Learned estimates of DFT results (not calculations)

TiZrZnSrO6 in F-43m, no. 216 / ML-r2SCAN meta-GGA / effective hole mass 1.67 m_e